A fitted model's guesses for known or invented materials.

LaZnGa3Ir2Rh (space group R-3m) was studied in ML-r²SCAN, where its compression modulus equals 141 GPa.
Ca2AsScO6 (space group P-1) was studied in ML-r2SCAN+U, where its electron effective mass equals 0.81 m0.
Within an ML model of a dielectric-dependent hybrid + spin-orbit coupling, a SrZr0.5Ti0.5O3/KTaO3 heterostructure (substrate: Ba0.5Pb0.5SnO3(001)) (remark: this method failed a lab check) is found to have a VBO (first layer − the second layer) of -0.19 eV.
Within ML-r2SCAN with HSE06 band edges, PdGa on AlN(10-10) (remark: this method failed a lab check) is found to have an electron Schottky barrier of 2.95 eV.